Estimated by a model fitted to DFT

Q: What does surrogate HSE06 give for the interstitial Cu atom in the -1 charge state in zinc-blende BAs?
A: The kinetic barrier to long-range diffusion is 1.22 eV.

Q: What does ML-r2SCAN give for diffusing Lu interstitials in charge state +1 in diamond?
A: The migration barrier is 3.12 eV.

Task: estimate the estimated r2SCAN result for the Ni_Co-V_Co pair in CoSi2 (fluorite-type).
Answer: activation energy for migration 2.57 eV

Task: estimate the surrogate r2SCAN result for the +2 state of interstitially diffusing Pt in YOF in R-3m (rhombohedral).
Answer: kinetic barrier to long-range diffusion 1.89 eV